| Crystal | Space group | Functional | Predicted energy band gap [eV] |
|---|---|---|---|
| InMnO7Re | P-3, no. 147 | ML-HSE06 | 3.51 |
| CdRb2S4Sn | C2/c, no. 15 | ML-HSE06 | 2.81 |
| Ag3CuTeS | P21 | ML-HSE06+D3 | 0.74 |
| InO3Sc | R-3, no. 148 | ML-HSE06 | 4.95 |
| Ba2O6PbW | C2/m, no. 12 | ML-HSE06 | 3.02 |
| H6IrKRb2 | Fm-3m, no. 225 | ML-HSE06 | 4.46 |
| Sr4NiO5 | Pm | ML-HSE06 | 3.37 |
| B4MgY | R32, no. 155 | ML-HSE06 | 0.00 |
| In6Mg3O42W9Y14 | P-1, no. 2 | ML-HSE06 | 1.40 |
| GdHf7O19Si2 | C2, no. 5 | ML-GW (G0W0 from r²SCAN) | 2.37 |
| O7P2Zr2 | C2/m, no. 12 | ML-HSE06 | 3.54 |
| As4Ca3Co2Cu2 | P-3m1, no. 164 | ML-HSE06 | 0.00 |
| Fe4MnPd4 | I4/mmm, no. 139 | ML-HSE06 | 0.00 |
| Cs2CdSn | Cmcm | ML-HSE06 | 0.63 |
| Na2ZrTiGe2O9 | C2 | ML-HSE06 | 4.99 |
| As3Ba2CdGaSi2 | Ibam, no. 72 | ML-HSE06 | 0.00 |
| AlBr4CdCl6InNa2 | P-1, no. 2 | ML-HSE06 | 4.03 |
| AlPSe | P2_1/m, no. 11 | ML-HSE06 | 1.23 |
| AgF5Tl | P2_1, no. 4 | ML-HSE06 | 2.60 |
| F13Li5Zr2 | C2/m, no. 12 | ML-HSE06 | 8.44 |
| FLi | P-42_1m, no. 113 | ML-HSE06 | 10.33 |
| Ba6La3Al3N10 | I41/acd | ML-GW (G0W0 from r²SCAN) | 1.93 |
| LaLiMnO4 | Pnma, no. 62 | ML-HSE06 | 2.90 |
| BaF8O2V2 | P-1, no. 2 | ML-HSE06 | 5.39 |